Estimates from a network trained on simulations for known or invented materials (not calculations):

We ran ML-r²SCAN on Mo2S3 on AlGaN2(10-10) and found that its interfacial energy is 1.78 J/m^2. When amorphous Hf60Ag40 oxide is calculated with ML-r²SCAN+rVV10 (remark: a learned potential made the glass), the material density is 9.24 g/cm3. We ran ML-r²SCAN with hybrid band edges on a-La$_{0.9}$Tm$_{0.1}$O$_{1.5}$ on GaN (remark: a learned potential made the glass; this method failed a lab check; 4f levels left out) and found that its electron barrier from the semiconductor into the insulator is 1.66 eV. When the (0001) surface of Zr2N2O (space group P-3m1) is calculated with ML-r²SCAN, the surface energy γ is 1.05 J/m^2.